Predictions of a model fitted to DFT for materials that may not exist

| compound | symmetry | theory | average volume per atom [Å3/atom] |
|---|---|---|---|
| Fr2Tl8PtICl11 | P-1 | ML-r2SCAN+rVV10 | 33.7 |